Compound, Space group, Case, Theory, Remark, Result
In₂Lu₂S₃Se, R3m, (11-20) surface plane, ML-r²SCAN, -, surface energy 0.56 J/m2
NaSmSe2, R-3m, -, ML-r²SCAN+rVV10, -, E_f -1.98 eV per atom
amorphous Sb₀.₄₉S₀.₃₇Ge₀.₀₇Se₀.₀₇, -, -, ML-r²SCAN with HSE06's shift, a learned potential made the glass; this method failed a lab check, predicted Eg (Tauc) 0.77 eV
NiGe on top of N-terminated diamond(111), -, -, ML-r²SCAN, -, interfacial energy per unit area (γ_int) 4.75 J/m2
PbWO₄(101)/TiN(001) interface, -, -, ML-r²SCAN+rVV10, this method failed a lab check, separation work 0.71 J/m2
PdAuTl3, P3m1, (11-21) surface, ML-r²SCAN, -, work function φ 3.84 eV
Hf₃Ge(100) [P4₂/n]/KZnF₃(100) [Pm-3m] interface, -, -, ML-r²SCAN+rVV10 with HSE06 band edges, this method failed a lab check, n-type Schottky barrier height 1.29 eV
amorphous Si₃Al₄ in contact with GaN, -, -, ML-r²SCAN with hybrid band edges, a learned potential made the glass; this method failed a lab check, CBO (Si₃Al₄ − GaN) 0.88 eV
Zn₂MnAgO₇, C2, at a temperature of 300 K, ML-r²SCAN+U, -, lattice thermal conductivity κ_pure of isotopically pure material 3.9 W/m·K
Pd₂LaAs₂, P4/nmm, "interchange of one Pd atom and one La atom, charge: 0", ML-r²SCAN, -, formation energy of a pair of neighbouring anti-site defects 3.78 eV
LaAlO₃(11−20)/Ga(010) interface, -, -, ML-r²SCAN+rVV10 with HSE06 band edges, -, n-type Schottky barrier height 1.45 eV
LaZn, Cmcm, -, ML-r²SCAN, -, plasma frequency 3.59 eV